Machine-learning estimates, not calculations

W(110) on B-ended Ta2B(001) (CuAl2 structure) by ML-r²SCAN+rVV10 (remark: this method has passed no lab check, and failed one on pairs that react) -> work of separation 5.98 J/m²
hexagonal YSi₂(101̄1) deposited on hexagonal Cd(0001) by ML-r²SCAN+rVV10 -> work of separation 1.05 J/m²